ML-r²SCAN+rVV10 gives CsKSr2SbAs in P3m1 a predicted electronic band gap of 1.4 eV. ML-r²SCAN+rVV10 with HSE06 band edges predicts that Sn(100)/wurtzite-type GaN(10−10) has an electron injection barrier of 1.1 eV. ML-hybrid DFT (HSE06) gives glassy Te0.64Ge0.18Se0.11As0.07 (remark: a learned potential made the glass) a predicted bandgap without tail states of 1.4 eV. ML-DFT (r2SCAN) predicts that tetragonal Cu2CaGeSe4 in I-42m, #121 (remark: without LO-TO splitting) has a maximum zone-center phonon frequency (no LO-TO splitting) of 272 1/cm. ML-r²SCAN+rVV10 gives glassy Ge0.49S0.31Sb0.2 (remark: a learned potential made the glass) a density (d) of 4.6 g/cm^3. ML-r²SCAN+rVV10 predicts that I4/mcm Ta2Si(101) on F-43m GaSb(110) (remark: this method failed a lab check) has an ideal work of separation of 2.2 J m-2. ML-r²SCAN on a learned potential's paths gives migration of the chromium vacancy in tetragonal W4Mo5Cr in P4/mmm, #123 (path: the easiest) an E_mig of 1.9 eV. an ML model of a dielectric-dependent hybrid + spin-orbit coupling predicts that the interface of β-(AlxIn1−x)2O3 (x = 0.75) with β-Al1.25In0.5Ga0.25O3 (substrate: β-Al0.25In0.5Ga1.25O3(001)) (remark: this method failed a lab check) has a VBM of the first layer relative to the second layer of -0.1 eV. ML-r²SCAN+rVV10 predicts that rhombohedral Sn16PoS31 in R3m, #160 has a formation energy of -0.5 eV/atom. ML-r²SCAN+rVV10 gives glassy silicon calcium oxynitride (Ca/(Si+Ca) = 0.18, N/(N+O) = 0.19) (remark: a learned potential made the glass) an elastic modulus of 89 GPa. ML-r²SCAN+rVV10 predicts that a neutral tellurium vacancy (V_Te) in orthorhombic Sb2TeS5 in Cmcm, #63 (Te-rich) has an energy of formation of 0.6 eV. ML-r²SCAN+rVV10 predicts that glassy Ti0.43Ta0.43La0.14O2.15 (remark: a learned potential made the glass) has an energy of formation ΔEf of -3.3 eV/atom. ML-HSE06 + spin-orbit coupling predicts that the interface of InxGa1−xAs (x = 0.625) with In0.25Al0.75As0.5625Sb0.4375 (substrate: InP(110)) (remark: this method failed a lab check) has a VBM of the first layer relative to the second layer of -0.1 eV. ML-r²SCAN+rVV10 gives amorphous Si85Na15 oxide (remark: a learned potential made the glass) a density (d) of 2.3 g/cm^3. ML-DFT (r2SCAN) predicts that Li2PdSi in P42/mmc has an unscreened plasma frequency of 5.8 eV. ML-DFT (r2SCAN) predicts that rhombohedral Sc4Ge3S12 in R3c, #161 has a total (electronic + ionic) dielectric constant of 14. ML-r²SCAN+rVV10 with HSE06 band edges predicts that the GeS(100)/monoclinic Ga2O3(100) interface has a VBM of the film relative to the substrate of 2.8 eV. ML-r²SCAN+rVV10 gives monolayer GaSe on TiC(100) an unrelaxed work of separation W_sep of 0.4 J m-2. ML-DFT (r2SCAN) gives orthorhombic Mg5Rh6Tl in Immm, #71 an unscreened plasma frequency of 5.7 eV. ML-DFT (r2SCAN) gives trigonal TiFeCuZn in P-31m, #162 an unscreened plasma frequency of 3.5 eV. ML-r²SCAN+rVV10 predicts that monoclinic Mg2BN2Br in C2/c, #15 has a modulus of rigidity (G) of 29 GPa. ML-r²SCAN+rVV10 gives amorphous Zn49Si44Y7 oxynitride with 35% N (remark: a learned potential made the glass) an elastic modulus of 114 GPa. ML-DFT (r2SCAN) gives a neutral Be vacancy in BeSc2GeS6 in P21/c (Be-rich) an energy of formation of 4.0 eV. an ML model of a learned potential predicts that glassy Se0.73Te0.17Sb0.1 has a mass per unit volume of 4.8 g/cm^3. ML-r²SCAN+rVV10 gives the LaMg(100)/HfSiO4(100) interface (remark: this method failed a lab check) an ideal work of separation of 1.3 J m-2. ML-r²SCAN+rVV10 gives the SiGe(110)/Li2O(111) interface, lattice match 2 (remark: this method failed a lab check) an ideal work of separation of 0.3 J m-2. ML-DFT (r2SCAN) predicts that a (110)-oriented orthorhombic Hf2ZrN surface in Cmmm, #65 has a specific surface energy of 2.3 J m-2. ML-DFT (r2SCAN) predicts that a (100)-oriented orthorhombic VCrSe4 surface in Cmmm, #65 has a specific surface energy of 0.2 J m-2. ML-r²SCAN+rVV10 gives amorphous Ba44C28Ga21Pt7 oxide (remark: a learned potential made the glass) a density (d) of 5.1 g/cm^3. ML-r²SCAN+rVV10 predicts that the Se–V antisite pair in orthorhombic VSe5 in Cmcm, #63 (charge: 0) has an E_f (close antisite pair) of 2.1 eV. ML-r²SCAN+rVV10 gives rhombohedral CrGeSe3 in R-3, #148 a predicted electronic band gap of 1.1 eV. ML-DFT (r2SCAN) gives the (211) surface of Cr3Al in Pm-3n a work function Φ of 4.2 eV.